amorphous SiO2/HfO2 with a mixed-oxide dipole layer (50% Nd, 50% Zr) by ML-DFT (r2SCAN) (remark: a learned potential made the glass; this method failed a lab check; the HfO2 is largely crystalline) -> threshold shift -0.350 V
amorphous SiO2/HfO2 with a mixed-oxide dipole layer (75% Al, 25% Po) by ML-DFT (r2SCAN) (remark: a learned potential made the glass; this method failed a lab check; the HfO2 is largely crystalline) -> threshold shift -0.397 V
amorphous SiO2/HfO2 with an oxide layer of 50% Cs and 50% Ta by ML-DFT (r2SCAN) (remark: a learned potential made the glass; this method failed a lab check; the HfO2 is largely crystalline) -> threshold shift -1.194 V
amorphous SiO2/HfO2 with a mixed-oxide dipole layer (75% Pb, 25% Ba) by ML-DFT (r2SCAN) (remark: a learned potential made the glass; this method failed a lab check; the HfO2 is largely crystalline) -> threshold shift -1.106 V